Machine-learning estimates, not calculations

ML-r2SCAN+rVV10 gives F-43m gallium antimonide (110) with a P63/mmc cadmium(10-11) overlayer (remark: this method failed a lab check: work of separation) an ideal work of separation (W_sep) of 1 J/m².
ML-r2SCAN+rVV10 predicts that Pm-3m SrMg(110) with a Cmcm yttrium monosilicide (010) overlayer has an ideal work of separation (W_sep) of 1.1 J/m².
ML-r2SCAN+rVV10 predicts that P63/mcm Zr5Si3(10-11) with a P63/mmc cobalt(10-10) overlayer has an ideal work of separation (W_sep) of 3.9 J/m².
ML-r2SCAN+rVV10 predicts that P6/mmm aluminum diboride (0001) with a P4/mmm titanium aluminide (110) overlayer has an ideal work of separation (W_sep) of 3.9 J/m².
ML-r2SCAN+rVV10 predicts that P6/mmm LaGa2(0001) with a Fm-3m vanadium nitride (100) overlayer has an ideal work of separation (W_sep) of 1.9 J/m².
ML-r2SCAN+rVV10 gives R-3m Bi(0001) on Cmcm Hf3AlN(001) an ideal work of separation (W_sep) of 1.4 J/m².
ML-r2SCAN+rVV10 gives P63/mmc NbSe2(0001) on Pm-3n V3Si(110) an ideal work of separation (W_sep) of 2.5 J/m².
ML-r2SCAN+rVV10 predicts that R-3m gallium germanium telluride (0001) with a Pm-3m Ti3InN(100) overlayer (remark: this method failed a lab check: work of separation) has an ideal work of separation (W_sep) of 1.1 J/m².
ML-r2SCAN+rVV10 predicts that Pnma SrCaGe(101) with a Pmmn Ag3Sn(021) overlayer (remark: this method failed a lab check: work of separation) has an ideal work of separation (W_sep) of 1.6 J/m².
ML-r2SCAN+rVV10 gives Fm-3m barium telluride (100) with a Pm-3m barium stannate (110) overlayer an ideal work of separation (W_sep) of 0.8 J/m².
ML-r2SCAN+rVV10 predicts that Pnnm indium monosulfide (010) with a P4mm barium titanate (210) overlayer has an ideal work of separation (W_sep) of 1.2 J/m².
ML-r2SCAN+rVV10 predicts that In(101) on WB(110) (α-MoB structure) (remark: this method has passed no lab check, and failed one on pairs that react) has a separation work of 1.9 J/m².
ML-r2SCAN+rVV10 gives Y(0001) on W-ended WC(0001) (tungsten carbide structure) (remark: this method has passed no lab check, and failed one on pairs that react) a separation work of 3.2 J/m².
ML-r2SCAN+rVV10 predicts that I41/amd yttrium phosphate (110) with a P-6m2 tungsten carbide (11-20) overlayer (remark: this method failed a lab check: work of separation) has an ideal work of separation (W_sep) of 1.9 J/m².
ML-r2SCAN+rVV10 predicts that I4/mcm potassium azide (100) with a Cmce LaOS(110) overlayer has an ideal work of separation (W_sep) of 0.7 J/m².
ML-r2SCAN+rVV10 gives Fm-3m NbN(100) on R-3m BaNiF6(10-10) (remark: this method failed a lab check: work of separation) an ideal work of separation (W_sep) of 2.8 J/m².